Machine-learning estimates for known or invented materials (not calculations)

When MgZn2S3 (space group Cmc21) is calculated with ML-HSE06 with spin-orbit coupling where it matters, over all directions, the average electron effective mass is 0.236 m_0.
We ran ML-r²SCAN+rVV10 on C13H19F2NO5 (space group P-1, no. 2) and found that its average electron effective mass is 10.7 m_0.